| Crystal | Space group | Theory | Result |
|---|---|---|---|
| C20H16Br2CuN8O8 | P-1 | ML-r2SCAN+rVV10 shifted to the HSE06 gap | 589 nm refractive index 1.84 |
| Mg2ScB18 | P4/mmm | ML-r2SCAN | bulk modulus divided by modulus of rigidity 1.79 |